Estimates, from a fitted model

# ML-estimated band gap energy [eV]; ML-estimated Debye temperature Θ_D [kelvins]; ML-estimated rigidity modulus [GPa]
Ba5Cu4Dy8O21 = 2.2 380 64
Al0.04In0.96N (P63mc, No. 186) = 1.1 390 59
Sr0.53Cd0.47CO3 = 5.2 390 31.4
EuGdCu0.9Ag0.1S3 = 1.9 260 32.2
CaLa4O15Zr4 = 5.2 490 79
Nb2Rb2Se11Sr = 1.5 170 10.9
In2FeS3.78Se0.22 = 1.4 260 22.9
Gd0.99Lu0.01FeO3 = 2.2 470 85
Tl0.5In0.5Bi2S4I = 1.3 170 17.1
Zn0.79Cd2.21P2 = 0.9 240 26.1
C2H6Cd0.99Mn0.01 = 4.4 240 6.3
Ba0.05Ca0.95P2H6O9 = 7.5 420 18.7
NaSnPS4 = 2.5 220 11.6
CsKBr3 = 2.9 110 4.57
Si0.85Ge0.15Se2 (Ibam, No. 72) = 1.9 170 9.1
GdN0.95Zr0.05 = 1.2 430 102
CaHoTc2O6 = 1.0 470 77
NbRb3Se9Ta2 = 0.8 160 12.5
Cl3KO13V2 = 2.8 280 12.5
CsHgS3Sb = 2.3 140 10.0
Eu2Hf3Li2O10 = 3.6 430 76
Ho2Te3 = 1.0 190 24.7
CsSe2Sm = 2.9 200 21.9
SrY0.37Ni0.63O3 = 1.1 440 57
LiFeTe1.5W0.5O6 = 2.6 320 30.3
K6Cd0.3Zn0.7Te4 (P63mc, No. 186) = 2.7 160 8.0
Sr4Sb6Se13 = 1.1 190 16.9
P21/c La2FeTaO6 = 1.4 390 63
Na2Se5Sn2 = 2.0 170 10.7
Ge0.09TePb0.91 = 0.30 170 23.2
CsRh3O5 = 1.3 320 46.6
Al0.9In0.1N = 5.0 820 115